Estimates, from a fitted model

compound | ML-estimated fusion temperature [K]
TeBr$_4$ 451
SbS 866
MgRu$_2$ 1718
SrNi$_5$ 1540
Ni$_8$Te 1525
I2O7 (C2/c) 483
In6MoO12 1695
TlSe$_3$I 632
Mg2Pd3F10 1136
InCl3 681
CuYSb$_2$S$_6$ (P$\bar{3}$1c) 991
Rb$_3$CoO$_3$ (C2/m) 994
CsBSeO 728
Nb$_3$I$_3$Se$_4$Cl 1168
CsMnAsO4 (P21/c) 1227
Cu$_2$Hf 1439
V$_2$PdO$_6$ 1160
GeB$_4$ 1737
Sr$_2$GeS$_4$ 1500
Pb$_2$Rh$_3$Te$_2$ 1143
Rb$_2$Nd$_4$NiAg$_2$Se$_9$ 1393
Nb5In 1887
Li$_2$CdPbS$_4$ 1057
Cs$_3$ScBr$_6$ 981